Approximate values from a learned model for materials that may not exist

formula	symmetry	system	functional	result
KAlTe2	No. 166	neutral point defect Va_Al, aluminum-rich environment	ML-r²SCAN+rVV10	defect formation energy 2.9 eV
SrMg2As2O8	No. 142	-	ML-r2SCAN	static permittivity 9
sodium tantalate (010) (orthorhombic perovskite structure)/indium(101) interface	-	-	ML-r²SCAN+rVV10 with HSE06 band edges	electron barrier 0.3 eV
Rb2BaOs2O7	No. 139	-	ML-r2SCAN	hole mass 2.6 m_e
Na2YMoO4(NbO4)	No. 73	-	ML-r2SCAN	hole mass 10 m_e
Rb4TiGe4Sb3Se18	No. 23	-	ML-r²SCAN+rVV10	hole mass 8 m_e
Pb2SiS4	No. 70	-	ML-HSE06+D3	estimated band gap 2.3 eV
ML α-In2Se3 (tetrahedral indium down) in contact with niobium diselenide	-	-	ML-r²SCAN+rVV10	unrelaxed work of separation 0.2 J/m²